Surrogate-model predictions

## 4H-SiC, Cu–Ti complex (CuC–TiSi)
ML-predicted HSE06 hybrid DFT results
binding energy of the complex (energy released on pairing) for Cu_{C}⁺ + Ti_{Si}⁰ ⇌ (Cu_{C}–Ti_{Si})⁺: 0.85 eV

## HfO2 (#29), O–Y complex (OHf–YHf)
estimated HSE06 hybrid DFT results
binding energy of the complex (energy released on pairing) for O_{Hf}⁵⁻ + Y_{Hf}⁻ ⇌ (O_{Hf}–Y_{Hf})⁶⁻: -0.1 eV